Crystal & Space group & Functional & Reflectance at the local minimum of the reflection spectrum [%] \\
\hline
BaPt3GaSi & Cmcm & ML-r2SCAN meta-GGA & 40.0 \\
hexagonal PbZnF$_{2}$ & P6/mmm & ML-r2SCAN+rVV10 & 26.6 \\
tetragonal Au$_{2}$Rh$_{5}$AlY$_{4}$ & P4/mmm & ML-r2SCAN meta-GGA & 42.8 \\
Cu2Ag2Sn3 & C2/m & ML-r2SCAN meta-GGA & 67.5 \\
tetragonal ordered Ca$_{0.25}$Sr$_{0.75}$Zn & I4/mmm & ML-r2SCAN meta-GGA & 53.6 \\
rhombohedral AlGa$_{2}$Co$_{4}$Zr & R-3m & ML-r2SCAN meta-GGA & 44.7 \\
SrRhSi & P4/nmm & ML-r2SCAN+rVV10 & 31.2 \\
orthorhombic Ag$_{3}$MgZr$_{3}$ & Cmcm & ML-r2SCAN meta-GGA & 51.6 \\
orthorhombic Y$_{11}$In$_{3}$Cu$_{6}$Sn$_{6}$GeRh$_{6}$ & Amm2 & ML-r2SCAN meta-GGA & 45.6 \\
PaAl3C3 & P63/mmc & ML-r2SCAN meta-GGA & 25.0 \\
monoclinic SnLa$_{5}$Se$_{5}$ & C2/m & ML-r2SCAN+rVV10 & 22.2 \\
orthorhombic Sn$_{4}$Ga$_{2}$La & Cmmm & ML-r2SCAN meta-GGA & 66.2 \\
hexagonal AlV$_{4}$SiO$_{2}$ & P-6m2 & ML-r2SCAN meta-GGA & 47.7 \\
orthorhombic CoNbGa & Imma & ML-r2SCAN meta-GGA & 49.9 \\
tetragonal CuPd$_{2}$Mo & P4/mmm & ML-r2SCAN meta-GGA & 57.8 \\
tetragonal ZnRhNi$_{6}$ & P4/mmm & ML-r2SCAN meta-GGA & 62.9 \\
orthorhombic Sn$_{2}$PdMg$_{4}$ & Cmmm & ML-r2SCAN meta-GGA & 52.9 \\
monoclinic HfCaAs$_{2}$ & Pm & ML-r2SCAN meta-GGA & 28.8 \\
orthorhombic Al$_{2}$Pt$_{5}$Sr & Immm & ML-r2SCAN meta-GGA & 54.3 \\
tetragonal CuSr$_{2}$Ba$_{2}$ & P4/mmm & ML-r2SCAN meta-GGA & 39.8 \\
BaRhSn & P21/c & ML-r2SCAN meta-GGA & 39.6 \\
trigonal Sn$_{4}$NbLuBa$_{3}$Ge$_{3}$ & P3m1 & ML-r2SCAN meta-GGA & 43.7 \\
rhombohedral Au$_{7}$Zn$_{5}$MnTm & R3m & ML-r2SCAN meta-GGA & 56.5 \\
orthorhombic Rh$_{2}$CoW & Amm2 & ML-r2SCAN meta-GGA & 60.4 \\